# Learned estimates of DFT results for materials that may not exist

We ran ML-DFT-HSE06 on the (10-12) surface plane of GaRbSiO4 in P31c (from the bulk band edges) and found that its VBM depth below vacuum is 8.11 eV.
When Ni2Ge3O8 in R-3m is calculated with ML-DFT-HSE06, the ε∞ is 3.73.
When Bi(0001) on MgAl2O4(001) (spinel structure) is calculated with ML-r²SCAN+rVV10 (remark: this method failed a lab check), the interfacial work of separation is 0.31 J m-2.
We ran ML-r²SCAN+rVV10 on the (11-20) surface plane of rubidium tantalum bromide RbTaBr6 in R-3 and found that its VBM depth below vacuum is 7.07 eV.